These calculated values have been blurred a little, so none is exact

Calculations on Fe on Ga's site next to Hf on Ga's site in beta-Ga2O3 in C2/m with approximate HSE06 yield an energy gain upon Fe_Ga(-1) + Hf_Ga(+1) → Fe_Ga–Hf_Ga(0) of 0.76 eV.
Calculations on the nearest-neighbour pair of substitutional Ca on the Hf site and substitutional N on the O site in monoclinic HfO2 in P21/c with approximate HSE06 (remark: the host may rearrange around Ca_Hf–N_O(+4); Ca_Hf–N_O(+4) may not be converged; the host may rearrange around Ca_Hf(0)) yield a fixed-charge binding energy (q = +4) of 2.17 eV.
With approximate HSE06, we obtain for a nearest-neighbor pair of O at a N site and a Hf_Si substitution in β-Si3N4 in P63/m (remark: some electrons of Hf_Si(-2) may be the host's own; the host may rearrange around O_N(-3); some electrons of O_N(-3) may be the host's own) a binding energy with the Fermi level at the conduction band's bottom of 0.77 eV.
Calculations on the silicon vacancy beside a V_Si vacancy in 4H-SiC with approximate HSE06 (remark: v_Si–v_Si(0) can rearrange into a lower defect; v_Si–v_Si(-1) can rearrange into a lower defect; the host may rearrange around v_Si–v_Si(-1)) yield an energy of the 0/-1 transition above the valence band top of 1.72 eV.
With approximate HSE06, we obtain for Mg at a site normally held by B immediately neighbouring N on the B sublattice in h-BN in P63/mmc a binding energy associated with Mg_B(+1) + N_B(+1) → Mg_B–N_B(+2) of 1.18 eV.
Calculations on an oxygen atom at an interstitial site beside silicon substituting for hafnium in HfZrO4 in Pc (an ordered alloy) with approximate HSE06 yield a binding energy (positive if they attract) (Fermi level at mid-gap) of 0.8 eV.
Calculations on B on Al's site next to a vacancy of Al in wurtzite AlN in P63mc with approximate HSE06 (remark: B_Al–v_Al can rearrange into a lower defect; v_Al can rearrange into a lower defect) yield a pair binding energy (B_Al(0) + v_Al(-3) → B_Al–v_Al(-3)) of 0.55 eV.
With approximate HSE06, we obtain for a nearest-neighbor pair of a vacant Ga site and O replacing a N atom in hexagonal GaN a binding energy (positive if they attract) (O_N(+1) + v_Ga(-1) → O_N–v_Ga(0)) of 1.54 eV.
Calculations on the 1NN complex of the Cd_Ga substitutional defect with the V_P defect in zinc-blende GaP in F-43m with approximate HSE06 (remark: v_P can rearrange into a lower defect) yield an energy lowering upon pairing, Cd_Ga(-1) + v_P(0) → Cd_Ga–v_P(-1) of 1.35 eV.
Calculations on the -5 state of Ga_Ge with a neighbouring V_Ge in rutile GeO2 with approximate r2SCAN (remark: The guest and the vacancy have formal charges of one sign, so they may repel, and be kept together only by the definition) yield a migration barrier (along [1 -1 0]) of 2.5 eV.
Calculations on a complex of N at a site normally held by C and the N-on-C substitution at nearest-neighbour separation in C in Fd-3m with approximate HSE06 yield a charge-conserving binding energy for N_C(0) + N_C(0) → N_C–N_C(0) of 3.82 eV.
Calculations on the 1NN complex of B on the Si sublattice with C substituting for N in orthorhombic Si2N2O with approximate HSE06 (remark: B_Si–C_N can rearrange into a lower defect) yield a thermodynamic -1/-2 level above the valence band of 3.56 eV.
With approximate HSE06, we obtain for Li on Zn's site next to Mg on Zn's site in InGaZnO4 in P2/m (an ordered alloy) a transition level above valence band (0/-1) of 0.82 eV.